In place of calculations or measurements, all entries below give a machine-learned model's estimate of what the named method would yield. Some random noise has been added.

The surrogate DFT-r2SCAN prediction for the relaxed interfacial work of separation of the interface between TiAl (101) and Hf-ended SrHfO3 (010) containing titanium at 8.0 atoms per nm² (remark: not checked against measurements) is 1.5 J/m^2.
[surrogate DFT-HSE06] The total binding energy (fully separated minus clustered, neutral charge states throughout) for the dopant-decorated vacancy SbBe3V in diamond-cubic Ge (Fd-3m) is 3.8 eV.
Surrogate r2SCAN+rVV10 predicts the relaxed work of separation (impurity left on the energetically preferred surface) for Sn (100) on Li2O (111) with 5.1e14 boron atoms per square centimetre between them (remark: this method failed a lab check: a work of adhesion's change between two substrates) to be about 0.6 J/m^2.
Within the surrogate DFT-HSE06 approximation, the binding energy Eb for neutral defects (positive means attraction) for the Bi–O complex (Bi_N–O_i) in β-trisilicon tetranitride (P6_3/m, no. 176) takes the value about 4.16 eV.
For interstitial vanadium held at a vacancy whose nearest neighbours include two S in diamond cubic Si, we find the surrogate DFT-HSE06 capture energy (drop in energy on adding one neutral interstitial to the neutral cluster) to be 1.8 eV.
Q: What is the surrogate DFT-HSE06 binding energy (positive if they attract) (between neutral defects) for F_i–Pd_Al in alpha-Al2O3? A: about 1.6 eV.
Q: What is the surrogate r2SCAN+rVV10 relaxed work of adhesion for the TiAl (101)/ZrO2-ended BaZrO3 (001) interface after the addition of sulfur at a coverage of 0.46 ML (remark: this method failed a lab check: a work of adhesion's change between two substrates)? A: 0.8 J/m^2.
As for interstitial gold bound to a vacancy decorated with three Be on adjacent substitutional sites in diamond cubic silicon (Fd3̄m) (remark: all defects neutral), the incremental interstitial binding energy with surrogate DFT-HSE06 comes out at 4.15 eV.
In the case of Ag (001) deposited over silicon at 3.9 atoms per nm² on polar orthorhombic hafnia-type ZrO2 (100) (remark: not checked against measurements), the work of separation from surrogate DFT-r2SCAN is about 0.6 J/m^2.
